Estimated by a model fitted to DFT

At the ML-predicted HSE06 level, the Ba_Hf-W_Hf complex in HfO2 (space group Pca21) shows an association energy for Ba_Hf(-2) + W_Hf(-4) → Ba_Hf–W_Hf(-6) of -0.74 eV. At the surrogate HSE06 level, Se occupying one Si site directly beside the B_Si substitutional defect in 4H-SiC shows a neutral binding energy of 2.56 eV. According to ML-predicted HSE06, Sn substituting for Si and Pd on the Si sublattice on neighbouring sites in diamond cubic Si (remark: shallow levels aren't counted) has a transition level above valence band (+2/+1) of 0.05 eV. According to estimated HSE06, La substituting for Mo immediately neighbouring the Mg_Mo substitutional defect in 2H-MoS2 has a complex binding energy with E_F at the valence band's top of 1.51 eV. According to ML-predicted HSE06, a complex of the N monovacancy and one Se atom in place of a host N atom at nearest-neighbour separation in β-Si3N4 (space group P63/m) has a complex binding energy for total charge 0 of 1.63 eV. According to ML-HSE06, an extra O atom between lattice sites in the first coordination shell of substitutional Ca on the Ti site in rutile TiO2 has a binding energy with the Fermi level at mid-gap of 0.32 eV. At the estimated HSE06 level, the B_Zr-Hf_Zr pair in monoclinic ZrO2 (space group P21/c) (remark: shallow levels aren't counted) shows a -2/-3 thermodynamic level (from VBM) of 5.18 eV. At the surrogate HSE06 level, the Al_Ga-H_i complex in zinc-blende GaAs shows a stabilization energy of the pair in Al_Ga(0) + H_i(-1) → Al_Ga–H_i(-1) of 0.24 eV. According to ML-estimated HSE06, a nearest-neighbor pair of an extra, interstitial iron atom and a fluorine atom at an interstitial site in cubic BAs (space group F-43m) (remark: shallow levels aren't counted) has a 0/-1 ionization level above the VBM of 1.52 eV. At the estimated HSE06 level, interstitial Re atoms in the +1 charge state in La2O3 (hexagonal) shows a kinetic barrier to long-range diffusion of 1.61 eV. At the surrogate r2SCAN level, the Zn_Ta–V_Ta complex in rock-salt TaC shows a hopping barrier for long-range diffusion of 4.22 eV. At the estimated HSE06 level, vanadium diffusing interstitially in zincblende InP (space group F-43m) (+2 charge state) shows a migration barrier of 1.39 eV.